amorphous Co71Y29 oxynitride with 60% N / ML-r2SCAN+rVV10 (remark: a learned potential made the glass) / formation energy: -1.15 eV/atom
BaMn3TiN4 (Cmm2) / ML-DFT (r2SCAN) / direction-averaged phonon thermal conductivity of the isotopically pure crystal at 300 K from the Boltzmann transport equation with r2SCAN: 6.6 W/mK
ML PbI2 in contact with Cu(110) / ML-r2SCAN+rVV10 with HSE06 band edges (remark: this method failed a lab check) / barrier height ΦBn: -0.22 eV
MnHfN2 (I41/amd) / ML-DFT (r2SCAN) / modulus of rigidity: 126 GPa
glassy SnZnWOx (Sn:Zn:W = 68:25:7) / ML-r2SCAN+rVV10 (remark: a learned potential made the glass) / formation energy: -1.76 eV/atom
CaTi2O5(011) slab (Pnma) / ML-DFT (r2SCAN) / surface energy σ: 0.92 J m-2
Rh(111)/Ca3Ti2O7(100) Schottky contact / ML-r2SCAN+rVV10 with HSE06 band edges (remark: this method failed a lab check) / barrier height ΦBn: 0.93 eV
Mg0.1875Zn0.8125O/Mg0.25Zn0.75O heterostructure on a (10−10) GaN substrate / ML-HSE06 with spin–orbit coupling (remark: this method failed a lab check) / Ev(Mg0.1875Zn0.8125O) - Ev(Mg0.25Zn0.75O): 0.07 eV
Na4Pu3VS8 (Pm) / ML-DFT (r2SCAN) / incompressibility: 47.3 GPa
TlTaSe4 (Pc) / ML-DFT (r2SCAN) / electronic part of the relative permittivity at the r²SCAN level: 9.8
glassy germanium tungsten gallium oxide (W/(Ge+W+Ga) = 0.13, Ga/(Ge+W+Ga) = 0.05) / ML-r2SCAN with HSE06's shift (remark: a learned potential made the glass; this method failed a lab check) / estimated Tauc band gap: 4.69 eV
MgS0.0625Se0.9375/In0.5Al0.5As on GaAs(001) / ML-HSE06 with spin–orbit coupling (remark: this method failed a lab check) / Ev(MgS0.0625Se0.9375) - Ev(In0.5Al0.5As): -1.71 eV
Ca3In2As4 (C2/c), vacant indium site (Va_{In}), at the allowed chemical potentials that minimize its formation energy / ML-r2SCAN with HSE06 band edges (remark: further charges may be stable) / formation energy (EF = Eg/2): 1.12 eV
Ta(110) on MoN(0001) (δ-MoN structure) / ML-r2SCAN+rVV10 (remark: this method failed a lab check) / ideal work of separation (W_sep): 5.54 J m-2
I41/amd Mo2N(101) on P63/m Si3N4(10-10), fit 2 / ML-r2SCAN+rVV10 with HSE06 band edges (remark: this method failed a lab check) / barrier height ΦBn: 3.50 eV
Y8Sc7AlNi7Ge (P-3m1) / ML-DFT (r2SCAN) / modulus of rigidity: 29.3 GPa